Estimates for ideal, clean interfaces

Pnnm CrB4(101) on Fm-3m Pt(100) was studied in estimated r²SCAN+rVV10, where its work of separation per unit area equals 4.4 J m⁻².